Output of a DFT surrogate for real and hypothetical materials:

the ZnSe(001)–SrGe interface was studied in ML-r2SCAN with HSE06 band edges (remark: this method failed a lab check), where its electron barrier equals 0.40 eV.